Estimates, from a fitted model

ML-estimated band gap [electronvolts]
K5PO4Se is 3.66
YNaSiSe4 is 2.70
CaSr2Si2O7 is 6.86
Li0.4GeAg0.1S4Pb1.75 is 2.01
Zn0.79Mn0.21Te is 2.24
TbSbO4 is 4.09
GdNaGeS4 is 3.18
La4Mn(SbS5)2 (Pbcm) is 1.56
Cs3Bi0.9Sb1.1Br9 is 2.39
GaTbO3 is 5.03
Nb4Ba2Te3O18 is 3.50
CsSmTe3O8 is 3.38
CrNdSe3 is 0.72
CaBAsO5 is 5.51
TiMnGe2O6 is 1.91
Ag2TiRb2O4 is 2.86
Na6Si2S7 is 3.69
Mn0.5Mo0.5P2 is 0.35
Sn2MnTe4 (R-3m, No. 166) is 0.36
Li4K3B7O14 is 6.66
Fe0.1683Pd0.0017ZrSe2 is 0.42
BaMgF3.9N0.1 is 8.27
Hg3Tl2I8 is 2.41
Al0.41In0.03Ga0.56Sb0.94P0.06 is 1.02
Tl3.2K0.8CdI6 is 2.72
Cd0.1In0.9Te0.03As0.97 is 0.53
Zr2RbSe6 is 1.16
NbBaB3Se2N4 is 2.35
Hg0.9Co0.1Te is 0.37
ScCsS2O8 is 6.01
NbLuCa2O6 is 3.96
Sr3CaPtO6 is 2.65